Estimates for ideal, clean interfaces

formula, method, interfacial work of separation [J m-2]
aluminum fluoride (10-14)/sodium chloride (110) junction, estimated r2SCAN+rVV10, 0.74